anti-La2O3-type magnesium nitride | ML-DFT (r2SCAN) | static ε_r: 15
LaSb3O9 (Cmcm) | ML-DFT (r2SCAN) | static ε_r: 14
YbZn3N3 (P63/mmc) | ML-hybrid DFT (HSE06) | static ε_r: 21
monoclinic Rb2Li2PdO4 (C2/m) | ML-DFT (LDA) | static ε_r: 10
monoclinic GdVGa6Ir2O16 (P21/c) | ML-r²SCAN+U, with HSE06's ε∞ | static ε_r: 13
triclinic Cs2NaAs3O9 (P-1) | ML-DFT (r2SCAN) | static ε_r: 6.4
monoclinic Ba6Zn3Cr3Sb12O44 (P21) | ML-r²SCANh | static ε_r: 12
triclinic Li6Mg10Ag4Te15 (P1) | ML-DFT (r2SCAN) | static ε_r: 9
cubic RhAsS (P-43m) | ML-DFT (r2SCAN) | static ε_r: 21
tetragonal BeMoOF4 (P4/n) | ML-r²SCAN+U and HSE06 | static ε_r: 7
triclinic MgNbO3 (P-1) | ML-PBE0 | static ε_r: 16
monoclinic CuAuCrO5 (C2/m) | ML-r²SCAN+U and HSE06 | static ε_r: 9
apatite-type Sr5(VO4)3Br | ML-DFT (r2SCAN) | static ε_r: 11
ZnCd4Te5 (I-4) | ML-DFT (r2SCAN) | static ε_r: 11
triclinic Rb3Sr2Te3Ru4O23 (P1) | ML-r²SCAN and HSE06 | static ε_r: 12
orthorhombic AgAl5S8 (Pmma) | ML-DFT (r2SCAN) | static ε_r: 11
monoclinic CoTeO4·Li2O (C2/c) | ML-r²SCAN+U and HSE06 | static ε_r: 10
triclinic C2H4CdN8O2 (P-1) | ML-r²SCAN and r²SCAN+rVV10 | static ε_r: 5.2
monoclinic CsRbGaF5 (P21) | ML-r²SCAN0 | static ε_r: 6.1
orthorhombic BaCaFeSe3 (Cmcm) | ML-DFT (r2SCAN) | static ε_r: 14
trigonal Ba3Ga3Ge2NbO14 (P321) | ML-hybrid DFT (HSE06) | static ε_r: 13
orthorhombic MgSc4NiO8 (Pnma) | ML-DFT (r2SCAN) | static ε_r: 15
tetragonal Al3SbP2 (I-4m2) | ML-r²SCAN and r²SCAN+rVV10 | static ε_r: 10
Cs7K3Al3FeF21 (P3m1) | ML-r²SCAN+U and HSE06 | static ε_r: 8
Ca2LiWO6 (P-1) | ML-r²SCAN+U and HSE06 | static ε_r: 21
GeO (Pca21) | ML-r²SCAN and r²SCAN+rVV10 | static ε_r: 10
orthorhombic Sr2ZrF8 (Pnma) | ML-DFT (r2SCAN) | static ε_r: 9
monoclinic Cs2ZnO2 (P21/c) | ML-PBEsol+U | static ε_r: 11
orthorhombic Ra3Nb2As2Se9S8 (Pbam) | ML-r²SCAN and r²SCAN+rVV10 | static ε_r: 11
monoclinic Tb3Bi5O12 (Pm) | ML-r²SCANh | static ε_r: 21
monoclinic NiFe4W3O16 (C2) | ML-r²SCAN+U and HSE06 | static ε_r: 24
hexagonal KScS2 (P63/mmc) | ML-DFT (r2SCAN) | static ε_r: 13